formula  space group  functional  result
Ni3TeO6  R-3  ML-r2SCAN+U shifted to the HSE06 gap  Δn(λ → ∞) 0.0134
rhombohedral SnI3  R-3c, rhombohedral  ML-r2SCAN+rVV10  average phonon frequency 74.0 cm-1
SrCa2Fe2Se2O4  P-1  ML-r2SCAN+U and HSE06  frequency of the most intense IR-active phonon 571 cm-1
monoclinic Zn16Nb7PN24  Pm, monoclinic  ML-HSE06  optical birefringence 0.084
orthorhombic Sc6NiMg5  Immm, orthorhombic  ML-r²SCAN  absorptive part ε_2 of the interband dielectric function averaged from 800 to 2500 nm 28.3
Cs3TcF7  Cm  ML-r2SCAN+rVV10 shifted to the HSE06 gap  direct optical absorption onset E_onset at 10 μm⁻¹ 7.56 eV
hexagonal Tm3Co7B2  P6_3/mmc, hexagonal  ML-r²SCAN  elastic constant C13 98 GPa
La2Al3Rh2C4  I4/m  ML-r²SCAN  average elastic wave velocity v_m 3.63 km/s